ML estimates (not simulated directly).

When a V(H) center in SrNaH₃SO₇ (P1) is calculated with ML-HSE06 hybrid DFT (remark: further charges may be stable), the (0/−) thermodynamic transition level above the valence band edge is 1.70 eV. When an As(P) center in AlGeP (P3m1) is calculated with ML-HSE06 hybrid DFT (remark: further charges may be stable), the (0/−) thermodynamic transition level above the valence band edge is 1.52 eV. We ran ML-HSE06 hybrid DFT on an O(Cl) center in TaI₂Cl₂ (Immm) (remark: further charges may be stable) and found that its (0/−) thermodynamic transition level above the valence band edge is 1.14 eV. We ran ML-r2SCAN with HSE06 band edges on an O(N) center in RhN₃ (Im3̄) (remark: further charges may be stable) and found that its (0/−) thermodynamic transition level above the valence band edge is 0.69 eV.